Machine-learning estimates, not calculations

At the ML-r2SCAN level, Mo migration by the interstitial mechanism in ZnS (F-43m) (zinc-blende, charge +1) shows a migration barrier of 0.8 eV.

According to ML-estimated r2SCAN, migration of the Ta_{Ti}–V_{Ti} pair in anatase TiO2 (I41/amd) (triply negative) has a migration barrier of 2.77 eV.

At the ML-r2SCAN level, migration of the Na_{Ga}–V_{Ga} pair in zinc blende GaP (F-43m) (net charge -5) shows a migration barrier of 2.18 eV.

According to ML-estimated r2SCAN, W_{i} migration in rutile GeO2 (P42/mnm) (doubly positive) has a migration barrier of 1.81 eV.

According to estimated r2SCAN, Ti_{i} migration in β-Si3N4 (P63/m) (singly positive) has a migration barrier of 0.9 eV.

At the ML-predicted r2SCAN level, Ga migration by the vacancy mechanism in ZrO2 (P42/nmc) (tetragonal, on Zr's site, paired with a vacancy of Zr, charge -5) shows a migration barrier of 2.61 eV.

At the ML-predicted r2SCAN level, vanadium migration by the interstitial mechanism in ZrSiO4 (I41/amd) (zircon-type, charge +3) shows a migration barrier of 0.55 eV.

At the ML-estimated r2SCAN level, Cl_{i} migration in rock salt MgO (Fm-3m) (singly positive) shows a migration barrier of 1.47 eV.